# Learned estimates of DFT results for real and hypothetical materials

compound & symmetry & theory & remark & result \\
\hline
Ta$_{0.73}$Zn$_{0.27}$O$_{0.838}$N$_{0.838}$ glass & - & ML-r2SCAN with HSE06's shift & a learned potential made the glass; this method failed a lab check & predicted Tauc gap 3.20 eV \\
BaFeZnAs$_2$ & P4/nmm & ML-DFT (r2SCAN) & - & bulk modulus 61 GPa \\